Properties predicted by machine learning for possibly hypothetical materials (not calculations)

## Li2PdIn2O6 (space group C2/m, monoclinic)
ML-r²SCAN results
formation energy: -1.55 eV/atom